Approximate values from a learned model for possibly hypothetical materials (not first-principles results):

ML-DFT (r2SCAN) run on monoclinic Fe2GeO5 (C2/c, no. 15), Ge/Fe site exchange, charge: 0 finished: formation energy of a close antisite pair = 0.92 eV
ML-DFT (r2SCAN) run on La24Al8Au3C (P21/c), Al and La on each other's sites, charge: 0 finished: formation energy of a close antisite pair = 1.15 eV